1. Dy4 Hg1 In1 La2 Zn3 (Fmmm): ML-r2SCAN ρλ figure of merit along the worst transport axis 33 ×10⁻¹⁶ Ω m²
2. Gd1 Pt2 Sr2 (P4/mbm): ML-r2SCAN ρλ figure of merit along the worst transport axis 37 ×10⁻¹⁶ Ω m²